Estimates for ideal, clean interfaces

| compound | theory | remark | work of separation [J/m²] |
|---|---|---|---|
| cubic Xe (110) covered by C15 YNi2 (111) | ML-r²SCAN+rVV10 | this method failed a lab check: work of separation | 0.22 |
| rhombohedral Sr2NBr (10-14) covered by MAX-phase V2GaC (0001) | ML-r²SCAN+rVV10 | this method failed a lab check: work of separation | 1.12 |
| monoclinic NbAs2 (001) covered by tetragonal Ti5Si4 (100) | ML-r²SCAN+rVV10 | - | 3.3 |
| Pnma Ir2Si(001) on Cmc21 Bi2SiO5(110) | ML-r²SCAN+rVV10 | this method failed a lab check: work of separation | 1.36 |
| P63/mcm Mn5Ge3(10-10) on P4/nmm LaCuOSe(100) | ML-r²SCAN+rVV10 | this method failed a lab check: work of separation | 1.13 |
| monoclinic HfZrO4 (001) [ferroelectric hafnia (100)] covered by cubic Lu2Ti2O7 (100) | ML-r²SCAN+rVV10 | - | 2.14 |
| zinc-blende ZnTe (110) covered by pyrochlore Ca2Nb2O7 (110) | ML-r²SCAN+rVV10 | - | 0.34 |
| SiO2 (001) [P4_12_12] covered by monoclinic Ta2O5 (110) | ML-r²SCAN+rVV10 | - | 2.04 |
| orthorhombic W2C (111) covered by B20 PdGa (100) | ML-r²SCAN+rVV10 | - | 3.39 |
| L10 MnPt (001) covered by rhombohedral Zr3O (10-11) | ML-r²SCAN+rVV10 | - | 3.55 |
| orthorhombic InGaN2 (010) [wurtzite (10-10)] covered by hexagonal C (0001) | ML-r²SCAN+rVV10 | this method failed a lab check: work of separation | 0.47 |
| hexagonal YB2 (10-11) covered by monoclinic Pt3Si (110) | ML-r²SCAN+rVV10 | - | 3.53 |